Machine-learning estimates, not calculations

- CoGa3(111) (P4_2/mnm)/CaMg2As2(10-11) (P-3m1) junction: surrogate r2SCAN+rVV10 (remark: this method failed a lab check: work of separation) work of separation 1 J/m^2